Calculated results with some random noise added

| Compound | Space group | Case | Method | Remark | Result |
|---|---|---|---|---|---|
| wurtzite AlN | - | Zr at an Al site | approximate HSE06 | - | thermodynamic 0/-1 level above the valence band 5.55 eV |
| monoclinic ZrO2 | - | interstitial H directly beside La occupying one Zr site | approximate HSE06 | - | location of ε(0/-2) above the valence band edge 4.25 eV |
| monoclinic HfO2 | - | Lu_Hf-Ti_Hf complex | approximate HSE06 | - | binding energy for E_F pinned at the conduction band's bottom -0.36 eV |
| beta-Ga2O3 | C2/m | S_O substitutional defect and a vacancy on the Ga sublattice on neighbouring sites | approximate HSE06 | S_O–v_Ga can rearrange into a lower defect | (0/-1) level measured from the valence band maximum 2.77 eV |